Estimated by a model fitted to DFT

film of tetragonal Sr4As2O (001) on tetragonal HfO2 (001) by estimated r2SCAN+rVV10 => work per unit area to separate the interface into two free surfaces 1.2 J/m^2